These calculated values have been blurred a little, so none is exact.

With approximate r²SCAN, the energy required to form a vacancy for Ga migration by the vacancy mechanism in Mo (Im-3m, bcc, on Mo's site, paired with a vacancy of Mo) is about 3.0 eV.
Turning to vacancy-mediated Ru diffusion on the Mo sublattice in Mo (Im-3m, bcc), the approximate r²SCAN energy required to form a vacancy amounts to 2.95 eV.
The approximate r²SCAN data give the energy required to form a vacancy for vacancy-mediated Al diffusion on the Pt sublattice in Pt (Fm-3m, fcc) as 0.60 eV.
Q: What is the approximate r²SCAN energy required to form a vacancy for W migration by the vacancy mechanism in Ru (P63/mmc, hcp, on Ru's site, paired with a vacancy of Ru)? A: about 3.31 eV.
We report the approximate r²SCAN energy required to form a vacancy for vacancy-mediated Mg diffusion on the Au sublattice in Au (Fm-3m, fcc) as 0.01 eV.
Modelling vacancy-mediated Ti diffusion on the Ta sublattice in Ta (Im-3m, bcc) with approximate r²SCAN, one finds that the energy required to form a vacancy is about 3.07 eV.
